Estimated by a model fitted to DFT

1. CuAu-type In$_{0.5}$Ga$_{0.5}$As, Ni on the In site adjacent to Mg on the In site, alloy with ordered site occupancy: ML-estimated HSE06 (remark: shallow levels aren't counted) acceptor level (0/−) above E$_{v}$ 0.08 eV
2. CdTe (F-43m), Hf migration by the interstitial mechanism, zinc-blende, charge +4: surrogate r2SCAN migration barrier 1.48 eV
3. diamond cubic Si (Fd-3m, #227), Ni interstitial adjacent to the N interstitial: ML-predicted HSE06 (remark: shallow levels aren't counted) acceptor level (0/−) above E$_{v}$ 0.76 eV
4. sphalerite ZnTe, Sc on the Zn site adjacent to C on the Te site: surrogate HSE06 (remark: shallow levels aren't counted) transition level (+/−) above E$_{v}$ 0.05 eV
5. alpha-GaN, H interstitial adjacent to Si on the N site: estimated HSE06 (remark: shallow levels aren't counted) donor level (+/0) above E$_{v}$ 0.72 eV
6. CaF$_{2}$ (Fm-3m, #225), H interstitial adjacent to Hf on the Ca site: ML-predicted HSE06 (remark: shallow levels aren't counted) donor level (+/0) below E$_{c}$ 1.11 eV
7. monoclinic HfO2 (P21/c), Y on Hf's site next to interstitial Na: ML-HSE06 E$_{b}$ ($\mathrm{Y_{Hf}}^{-}$ + $\mathrm{Na_{i}}^{-}$ ⇌ ($\mathrm{Y_{Hf}}$-$\mathrm{Na_{i}}$)$^{2-}$, isolated defects minus complex) 0.02 eV
8. zinc-blende InP (F-43m, #216), Be on the In site adjacent to B on the In site: surrogate HSE06 E$_{b}$ (E$_{F}$ = E$_{v}$ + E$_{g}$/2, isolated defects minus complex) -0.16 eV